Q: What does ML-HSE06 with spin–orbit coupling give for the In0.1875Ga0.8125As0.4375Sb0.5625/GaSb heterojunction on MgTe(001) (remark: this method failed a lab check)?
A: The ΔE_c (GaSb relative to In0.1875Ga0.8125As0.4375Sb0.5625) is 0.42 eV.